Calculated results with some random noise added

According to approximate HSE06 hybrid DFT, F_O–Si_Hf in monoclinic HfO2 has a donor level (0/+) above E_v of 4.63 eV.